Rough figures, taken from calculations and perturbed at random

* 4H-SiC, substitutional Al on the Si site adjacent to Be at a site normally held by Si: approximate HSE06 binding energy associated with Al_Si(0) + Be_Si(0) → Al_Si–Be_Si(0) 0.1 eV
* wurtzite AlN, Y_Al substitutional defect with a vacancy on the N sublattice as its nearest neighbour: approximate HSE06 defect-pair binding energy for Y_Al(0) + v_N(+1) → Y_Al–v_N(+1) 0.5 eV
* Hf0.5Zr0.5O2 in hafnia's polar orthorhombic form, with Hf and Zr in alternate (001) planes, Sr_Hf-Sr_Hf complex: approximate HSE06 (remark: Sr_Hf–Sr_Hf(-4) can rearrange into a lower defect) complex binding energy with E_F at mid-gap -0.43 eV
* germanium, Al_Ge-S_Ge complex: approximate HSE06 complex binding energy for total charge +1 1.15 eV
* wurtzite GaN, In substituting for Ga next to Li replacing a Ga atom: approximate HSE06 binding energy (positive if they attract) (Fermi level at the conduction band's bottom) 0.41 eV
* polar orthorhombic HfO2, vacant Hf site adjacent to a single Ti atom replacing Hf: approximate HSE06 (remark: Ti_Hf–v_Hf(+2) can rearrange into a lower defect; the host may rearrange around Ti_Hf–v_Hf(+2); Ti_Hf–v_Hf can rearrange into a lower defect; the host may rearrange around Ti_Hf(+2); v_Hf(0) can rearrange into a lower defect; the host may rearrange around v_Hf(0); v_Hf can rearrange into a lower defect) equilibrium binding energy at the host's own trapped hole's level 0.68 eV
* monoclinic ZrO2, F on O's site next to Ge on Zr's site: approximate HSE06 binding energy, neutral complex from neutral partners 2.16 eV
* α-quartz SiO2, C atom occupying a Si site next to F substituting for O: approximate HSE06 (remark: the host may rearrange around F_O(0)) binding energy (positive if they attract) (C_Si(0) + F_O(0) → C_Si–F_O(0)) 2.37 eV